Approximate values from a learned model for materials that may not exist (not first-principles results)

ML-r²SCAN run on tetragonal BaMgZrIn2 intermetallic in I-4m2 finished: reflectivity at 550 nm = 48 %
ML-r2SCAN with HSE06 band edges run on Ag2CdGeSe2S2 in C2, S vacancy, in the growth that favours it most (remark: further charges may be stable) finished: charge-state +2 formation energy (EF at the VB maximum) = 0.9 eV
ML-r2SCAN+rVV10 run on orthorhombic Co4ZnAs3 (cobalt zinc arsenide) in Imm2 finished: net magnetization = 0.00 μ_B/atom
ML-r2SCAN+rVV10 run on triclinic NaGaHfCl6 (sodium gallium hafnium chloride) in P-1 finished: pressure coefficient of the band gap dE_g/dP = -176 meV/GPa